Machine-learning estimates, not calculations

Crystal, Method, W_sep [J/m^2]
Zr5Si3(0001) on top of YB4(100), ML-predicted r2SCAN+rVV10, 3.89
Pnma ThS2(001) on P-3m1 SrMg2As2(0001), ML-predicted r2SCAN+rVV10, 1.25
ThTe(110) on top of Ag(111), ML-predicted r2SCAN+rVV10, 1.63
SnO2(101) on top of K2SiF6(111), ML-predicted r2SCAN+rVV10, 0.4